Machine-learning estimates, not calculations

Fm-3m Au(111) on I4/mmm TaNi2(110) | ML-r²SCAN+rVV10 | work of separation W_sep 3.44 J m-2
film of cubic Si(110) on cubic LaN(100) | ML-r²SCAN+rVV10 | work of separation W_sep 1.58 J m-2
film of α-Ti3AlC2(0001) on 6H SiC(0001)A | ML-r²SCAN+rVV10 (remark: this method failed a lab check: work of separation) | work of separation W_sep 5.19 J m-2
R-3m As(0001) on P6/mmm TaB2(0001) | ML-r²SCAN+rVV10 | work of separation W_sep 2.21 J m-2